Machine-learning estimates, not calculations

Q: What does ML-estimated HSE give for Al on Ge's site next to interstitial vanadium (V, which isn't a vacancy) in diamond-cubic Ge in Fd-3m?
A: The pairing energy (> 0 is attractive) for Fermi energy at the conduction band edge is 0.5 eV.

Task: estimate the surrogate HSE result for Ba substituting for Hf neighboring Li substituting for Hf in HfO2 (hafnium(IV) oxide) in #29 (remark: shallow levels aren't counted).
Answer: (-/3-) CTL above the VBM 1.91 eV

Task: estimate the surrogate HSE result for C substituting for As neighboring Cl substituting for As in zinc blende gallium monoarsenide.
Answer: pairing energy (> 0 is attractive) for Fermi energy at mid-gap 0.6 eV

Q: What does ML-predicted r²SCAN give for migration of the F_O–V_O pair in TiO2 (titanium(IV) oxide) in #141 (anatase, charge state +3)?
A: The migration barrier is 1.25 eV.